Estimates, from a fitted model

Columns: ML-estimated a-axis lattice constant [angstroms]; ML-estimated polycrystalline bulk modulus [GPa]; ML-estimated elastic modulus [GPa]; ML-estimated Debye temperature [kelvin]
CeTeGe (#198), 4.876 58 89 226
Eu$_3$Ge$_7$Rh$_2$ (#189), 7.65 78 95 237
Sr$_2$Cd$_2$NiS$_2$O$_2$ (#139), 4.056 68 91 252
C$_2$Mn (#139), 3.204 120 147 540
Zr$_2$CoOs$_5$Ge$_2$ (#127), 7.86 260 297 328
CaCuSn (#186), 5.013 56 86 300
RbEuCo$_4$As$_4$ (#123), 3.932 47 81 237
BaPRh (P213), 6.41 90 85 252